Machine-learning estimates for materials that may not exist (not calculations)

Sb8H14O5 [P21] by ML-r²SCAN+rVV10 -> hole mass 1.37 m_e
Pt5GaSn [P4/mmm] by ML-r2SCAN -> energy of formation -0.43 eV per atom